Surrogate-model predictions

zinc-blende AlAs (F-43m), O substituting for As with the Fe_i defect as its nearest neighbour by ML-estimated HSE06 (remark: shallow levels aren't counted) → transition level below conduction band (+1/0) 0.94 eV
wurtzite AlN, nearest-neighbor pair of yttrium on the aluminum site and oxygen in place of one nitrogen atom by surrogate HSE06 (remark: shallow levels aren't counted) → thermodynamic +1/0 level above the valence band 4.93 eV
β-Si3N4 (P63/m), complex of a Sb_Si substitution and substitutional Sn on the Si sublattice by ML-HSE06 (remark: shallow levels aren't counted) → thermodynamic +1/-1 level above the valence band 3.41 eV
wurtzite ZnO, complex of Na substituting for Zn and Si replacing an O atom by ML-predicted HSE06 → stabilization energy of the pair in Na_Zn(-1) + Si_O(+2) → Na_Zn–Si_O(+1) 1.61 eV